# Machine-learning estimates

According to ML-r²SCAN, Sc2Ti5W3N11 (#11) has an ωp of 3.0 eV.
According to ML-r²SCAN, SrCaAgAu (#216) has an intrinsic resistivity at 300 K of 16 μΩ-cm.
According to ML-r2SCAN with HSE06 band edges, interstitial Mn in Cu2HgGeS4 (I-42m) (in the growth that favours it most) (remark: further charges may be stable) has an E_form (EF at midgap) of 1.8 eV.
At the ML-r2SCAN+rVV10 with HSE06 band edges level, Fm-3m Pd(110) on Fm-3m GeTe(110) (remark: this method failed a lab check) shows an n-SBH of 0.4 eV.
According to ML-r²SCAN, fluorine in rhodium at 700 K has a grain boundary segregation free energy of -1.4 eV.
According to ML-HSE06 with spin–orbit coupling, a GaSb0.125As0.875/Zn0.1875Cd0.3125Mg0.5Se heterostructure on a (001) In0.75Al0.25P substrate (remark: this method failed a lab check) has a CBO (Zn0.1875Cd0.3125Mg0.5Se − GaAs0.875Sb0.125) of 0.2 eV.
According to ML-r2SCAN+rVV10, Fd-3m C(110) on Fddd TiSi2(010), fit 3 (remark: this method failed a lab check) has an interfacial work of separation of 4.0 J m⁻².
According to ML-HSE06, BaNa7Co7O15 (#166) has a high-frequency dielectric constant ε∞ of 4.4.
According to ML-r²SCAN, BaNd2ZnO5 (I4/mcm) (at 300 K) has a κ_lat without phonon-isotope scattering of 3.0 W/mK.
According to ML-r²SCAN, Hf5Ru6Zn (#71) has an ωp of 4.3 eV.
According to ML-r²SCAN, Cs2K4Fe3Po6F3 (#2) has a mh* of 3 mₑ.
At the ML-r2SCAN+rVV10 with HSE06 band edges level, Ag (100)/SnS2 monolayer (remark: this method failed a lab check) shows an n-SBH of 0.1 eV.
At the ML-r2SCAN+rVV10 level, Pca2_1 PtGeSe (010) with a R-3m KLuS2 (0001) overlayer (remark: this method failed a lab check) shows an interfacial work of separation of 0.4 J m⁻².
At the ML-r2SCAN+rVV10 level, S2MgAsP (#36) shows a formation energy of -0.7 eV/atom.
According to ML-r2SCAN and HSE06, SrS3 (P-421m) has a static dielectric constant κ of 13.
At the ML-r2SCAN+rVV10 level, LaPt3Be2 (#8) shows a shear elastic modulus of 52 GPa.
According to ML-r2SCAN+rVV10, P4_2/mnm MgF2 (110) with a Fm-3m ThSe (100) overlayer (remark: this method failed a lab check) has an interfacial work of separation of 0.6 J m⁻².
According to ML-r²SCAN, the (201) face of Cu3AsS3 (#198) has a γ_surf of 0.3 J m⁻².
According to an ML model of a learned potential, non-crystalline Ge0.92Ti0.08O2 has a mass density (ρ) of 3.2 g/cc.
At the ML-r²SCAN level, amorphous SiO2/HfO2 with an oxide layer of 50% Sc and 50% Ti (remark: a learned potential made the glass; this method failed a lab check; the HfO2 is largely crystalline) shows a threshold voltage shift ΔVth of -0.07 V.
According to ML-r2SCAN with HSE06 band edges, a La2Sn5 contact to GaN (0001) (remark: this method failed a lab check) has an n-SBH of 0.9 eV.
At the ML model of a learned potential level, non-crystalline Si0.85Ti0.15O2 shows a mass density (ρ) of 2.3 g/cc.
At the ML-DD-r2SCANH with spin-orbit coupling level, LaYSb2Se6 (#31) shows a predicted bandgap of 1.1 eV.
According to ML-HSE06 with spin–orbit coupling, a Ga0.1875Al0.8125P/In0.1875Al0.25Ga0.5625As0.4375P0.5625 heterostructure on a (001) Al0.1875Ga0.8125P substrate (remark: this method failed a lab check) has a VBO (Al0.8125Ga0.1875P − In0.1875Al0.25Ga0.5625As0.4375P0.5625) of -0.8 eV.